Approximate values from a learned model for materials that may not exist (not first-principles results):

Within ML-r²SCAN, SrPt₂Zn₃ in Cmcm, no. 63 is found to have a reflectance (550 nm) of 60 %.

TiPtZn in Pmmm, no. 47 was studied in ML-r²SCAN, where its reflectance (550 nm) equals 57 %.

LaIrFe in I4₁md, no. 109 was studied in ML-r²SCAN, where its reflectance (550 nm) equals 54 %.

Th₇Ni₃ in P6₃mc, no. 186 was studied in ML-r²SCAN, where its reflectance (550 nm) equals 72 %.

Within ML-r²SCAN, CrIr₃ in Pmmn, no. 59 is found to have a reflectance (550 nm) of 64 %.

Sr₂Tb₃Mg₄In₆Os in P6₃/mmc, no. 194 was studied in ML-r²SCAN, where its reflectance (550 nm) equals 57 %.

Within ML-r2SCAN+rVV10, Ba₂CuNiAg₂Rh₂ in R-3m, no. 166 is found to have a reflectance (550 nm) of 50 %.

Within ML-r²SCAN, HfZr5Pt4 in P4/mmm is found to have a reflectance (550 nm) of 61 %.

Within ML-r²SCAN, Ga₂FeCuC in P4/mmm, no. 123 is found to have a reflectance (550 nm) of 50 %.

Within ML-r²SCAN, LuYZnIn in F-43m, no. 216 is found to have a reflectance (550 nm) of 56 %.

Within ML-r²SCAN, La3Al6Cu7BiRh in C2/c is found to have a reflectance (550 nm) of 55 %.

Y₅Sn₂Si₂ in P4/mmm, no. 123 was studied in ML-r²SCAN, where its reflectance (550 nm) equals 46 %.

MgZn₂Ga₂ in I4/mmm, no. 139 was studied in ML-r²SCAN, where its reflectance (550 nm) equals 71 %.

Within ML-r²SCAN, Mg8RhIn2 in Immm is found to have a reflectance (550 nm) of 70 %.

BaRhSn₂ in Imm2, no. 44 was studied in ML-r²SCAN, where its reflectance (550 nm) equals 45 %.

Within ML-r²SCAN, SrSb2Zn9 in R-3m is found to have a reflectance (550 nm) of 68 %.